At the ML-r2SCAN, quasi-harmonic to first order level, PbBe$_{2}$O$_{4}$ (No. 58) shows an average linear CTE at room temperature (r2SCAN) of 7.7 ×10⁻⁶ K⁻¹. According to ML-r2SCAN, quasi-harmonic to first order, Mn7Zr4Zn5 (P4mm) has an average linear CTE at room temperature (r2SCAN) of 13.7 ×10⁻⁶ K⁻¹. According to ML-r2SCAN, quasi-harmonic to first order, Ga$_{2}$ZnBe$_{2}$S$_{6}$ (No. 146) has an average linear CTE at room temperature (r2SCAN) of 7.2 ×10⁻⁶ K⁻¹. According to ML-r2SCAN+rVV10, quasi-harmonic to first order, Ti$_{3}$S$_{4}$Se$_{2}$ (No. 12) has an average linear CTE at room temperature (r2SCAN) of 18.7 ×10⁻⁶ K⁻¹. At the ML-r²SCAN level, Sr$_{2}$C$_{3}$S (No. 188) shows an average linear thermal expansion coefficient at room temperature of 12.5 ×10⁻⁶ K⁻¹. At the ML-r2SCAN, quasi-harmonic to first order level, Ba2Na5Sn6BiSb (P-3m1) shows an average linear CTE at room temperature (r2SCAN) of 21.3 ×10⁻⁶ K⁻¹. At the ML-r²SCAN level, GaAgS$_{2}$ (No. 122) shows an average linear thermal expansion coefficient at room temperature of 7.0 ×10⁻⁶ K⁻¹. At the ML-r2SCAN, quasi-harmonic to first order level, AgPt$_{2}$Ge$_{4}$ (No. 12) shows an average linear CTE at room temperature (r2SCAN) of 13.2 ×10⁻⁶ K⁻¹. According to ML-r2SCAN, quasi-harmonic to first order, BaZnHg3S5 (P3m1) has an average linear CTE at room temperature (r2SCAN) of 7.7 ×10⁻⁶ K⁻¹. At the ML-r²SCAN level, Ti$_{3}$Mg$_{4}$Ca$_{2}$O$_{12}$ (No. 25) shows an average linear thermal expansion coefficient at room temperature of 10.4 ×10⁻⁶ K⁻¹. At the ML-r2SCAN, quasi-harmonic to first order level, Ru$_{20}$In$_{2}$Cr$_{3}$V$_{15}$ (No. 47) shows an average linear CTE at room temperature (r2SCAN) of 7.7 ×10⁻⁶ K⁻¹. According to ML-r2SCAN+rVV10, quasi-harmonic to first order, SbBrF2 (Pnma) has an average linear CTE at room temperature (r2SCAN) of 34.1 ×10⁻⁶ K⁻¹.